ML estimates for known or invented materials (not first-principles results).

When Pa (101) (I4/mmm) on Bi₂Se₃ (0001) (R-3m) is calculated with ML-r2SCAN+rVV10 with HSE06 band edges (remark: this method failed a lab check), the n-SBH is -0.6 eV.
When TmTl (100) (Pm-3m) on BaTiO₃ (110) (P4mm) is calculated with ML-r2SCAN+rVV10 with HSE06 band edges (remark: this method failed a lab check; 4f levels left out), the n-SBH is 0.0 eV.
We ran ML-r2SCAN+rVV10 with HSE06 band edges on CuAu (001) (P4/mmm) on Cs₂ZrCl₆ (100) (Fm-3m), lattice match 4 (remark: this method failed a lab check) and found that its n-SBH is 1.2 eV.
We ran ML-r2SCAN+rVV10 with HSE06 band edges on Sb (0001) (R-3m) on ZnSe (110) (F-43m) (remark: this method failed a lab check) and found that its n-SBH is 0.8 eV.
We ran ML-r2SCAN+rVV10 with HSE06 band edges on NbN (100) (Fm-3m) on ZnS (110) (F-43m) (remark: this method failed a lab check) and found that its n-SBH is 1.2 eV.
When TaO₂ (100) (P4₂/mnm) on KSmS₂ (10-14) (R-3m) is calculated with ML-r2SCAN+rVV10 with HSE06 band edges (remark: this method failed a lab check; 4f levels left out), the n-SBH is 0.7 eV.
When HfB₂ (10-11) (P6/mmm) on Y₃TaO₇ (010) (C222₁), lattice match 3 is calculated with ML-r2SCAN+rVV10 with HSE06 band edges (remark: this method failed a lab check), the n-SBH is 1.5 eV.
We ran ML-r2SCAN+rVV10 with HSE06 band edges on NiTe₂ (0001) (P-3m1) on PbZrO₃ (100) (Pbam) (remark: this method failed a lab check) and found that its n-SBH is 2.4 eV.
When PdGa (100) (P2₁3) on Si₂N₂O (110) (Cmc2₁) is calculated with ML-r2SCAN+rVV10 with HSE06 band edges (remark: this method failed a lab check), the n-SBH is 4.2 eV.
When Co₂FeAl (100) (Fm-3m) on BeS (110) (F-43m) is calculated with ML-r2SCAN+rVV10 with HSE06 band edges (remark: this method failed a lab check), the n-SBH is 1.6 eV.
We ran ML-r2SCAN+rVV10 with HSE06 band edges on LaSe (100) (Fm-3m) on TaON (100) (P2₁/c) (remark: this method failed a lab check) and found that its n-SBH is 0.4 eV.
When LaNi₂ (111) (Fd-3m) on Sb₂S₃ (100) (Pnma) is calculated with ML-r2SCAN+rVV10 with HSE06 band edges (remark: this method failed a lab check), the n-SBH is 0.5 eV.
We ran ML-r2SCAN+rVV10 with HSE06 band edges on Al (111) (Fm-3m) on LiF (100) (Fm-3m) (remark: this method failed a lab check) and found that its n-SBH is 4.9 eV.
When HfH₂ (112) (I4/mmm) on Ag₂ZnSiS₄ (010) (Pc) is calculated with ML-r2SCAN+rVV10 with HSE06 band edges (remark: this method failed a lab check), the n-SBH is 1.0 eV.
We ran ML-r2SCAN+rVV10 with HSE06 band edges on Ti₅Te₄ (100) (I4/m) on Te (10-10) (P3₁21) (remark: this method failed a lab check) and found that its n-SBH is 0.3 eV.
We ran ML-r2SCAN+rVV10 with HSE06 band edges on Pt₂B (0001) (P6₃/mmc) on CsICl₂ (01-12) (R-3m) (remark: this method failed a lab check) and found that its n-SBH is 1.9 eV.
We ran ML-r2SCAN+rVV10 with HSE06 band edges on RuO₂ (100) (P4₂/mnm) on CuAlSe₂ (110) (I-42d) (remark: this method failed a lab check) and found that its n-SBH is 1.6 eV.
We ran ML-r2SCAN+rVV10 with HSE06 band edges on YMg (110) (Pm-3m) on MgNb₂O₆ (100) (Pbcn) (remark: this method failed a lab check) and found that its n-SBH is 0.6 eV.
When CoGe (100) (C2/m) on HfO₂ (10-1) (P2₁/c) is calculated with ML-r2SCAN+rVV10 with HSE06 band edges (remark: this method failed a lab check), the n-SBH is 2.3 eV.
We ran ML-r2SCAN+rVV10 with HSE06 band edges on I41/amd Sn(110) on Cmc21 Si2N2O(010) (remark: this method failed a lab check) and found that its n-SBH is 4.3 eV.
We ran ML-r2SCAN+rVV10 with HSE06 band edges on Ni₃S₂ (01-12) (R32) on ZnF₂ (110) (P4₂/mnm) (remark: this method failed a lab check) and found that its n-SBH is 1.4 eV.
We ran ML-r2SCAN+rVV10 with HSE06 band edges on TiSi (210) (Pnma) on MgF₂ (100) (P4₂/mnm) (remark: this method failed a lab check) and found that its n-SBH is 2.5 eV.
We ran ML-r2SCAN+rVV10 with HSE06 band edges on Fm-3m Ag(110) on Cmc21 HfGeTe4(010) (remark: this method failed a lab check) and found that its n-SBH is 0.3 eV.
We ran ML-r2SCAN+rVV10 with HSE06 band edges on P63/mmc Ho(10-10) on Cmc21 Si2N2O(010) (remark: this method failed a lab check; 4f levels left out) and found that its n-SBH is 3.1 eV.